These calculated values have been blurred a little, so none is exact

approximate hybrid DFT (HSE06) predicts that a La dopant on a Zr site (La_Zr) in HZO in Pc (ordered arrangement of the alloy atoms) (remark: the host may rearrange around La_Zr(+1)) has an E(0/+) - E_VBM of 0.37 eV.

approximate hybrid DFT (HSE06) gives Sc on Hf's site next to Si on Hf's site in monoclinic HfO2 in P21/c an E_bind (> 0 is attractive) for Sc_Hf^- + Si_Hf^+ ⇌ (Sc_Hf–Si_Hf)^0 of 0.33 eV.